Compound	Functional	Electron barrier [eV]
Cu3Au(111) on CaWO4(001) (scheelite structure)	ML-r2SCAN+rVV10 with HSE06 band edges	1.33
Ba(110) on MgF2(100)	ML-r2SCAN+rVV10 with HSE06 band edges	1.09
Nb(110) on ZnWO4(010) (wolframite structure)	ML-r2SCAN+rVV10 with HSE06 band edges	0.42
AgMg(110) on Ti-ended CaTiO3(010)	ML-r2SCAN+rVV10 with HSE06 band edges	0.19
CuZn(110) on corundum-type In2O3(01−12)	ML-r2SCAN+rVV10 with HSE06 band edges	-0.12
NiAl(110) on Bi2O3(010)	ML-r2SCAN+rVV10 with HSE06 band edges	1.05
Hf(0001) on LiCl(110) (rock salt structure)	ML-r2SCAN+rVV10 with HSE06 band edges	2.75
Zn(0001) on LaOBr(001)	ML-r2SCAN+rVV10 with HSE06 band edges	1.53
Re(0001) on LaInO3(100)	ML-r2SCAN+rVV10 with HSE06 band edges	1.20
Ag(111) on LiGaO2(010)	ML-r2SCAN+rVV10 with HSE06 band edges	1.92
Bi(0001) on BaO-ended BaZrO3(001)	ML-r2SCAN+rVV10 with HSE06 band edges	2.84
Zn(0001) on diamond-type C(110)	ML-r2SCAN+rVV10 with HSE06 band edges	4.01